| Compound | Symmetry | Method | G-modulus [GPa] |
|---|---|---|---|
| SnSbSe4N4 | C2/m | ML-r²SCAN+rVV10 | 8.7 |
| La4Pd12Ge (lanthanum palladium germanide) | P4/mmm | ML-r2SCAN meta-GGA | 34.6 |
| W5CoB4 (tungsten cobalt boride) | P-6m2 | ML-r2SCAN meta-GGA | 192 |
| Y-Sn compound Y3Sn | Pm-3m | ML-DFT (PBEsol) | 33.1 |
| Y-Ag-Co compound Y4Ag3Co16 | I4/m | ML-DFT (PBEsol) | 47.5 |
| NbRuB | P-62m | ML-r2SCAN meta-GGA | 158 |
| ScAlV2OsPtO12 | C2/c | ML-r²SCAN+U | 61 |
| Cd6Fe2NiOs3O18 | Amm2 | ML-r²SCAN+U | 69 |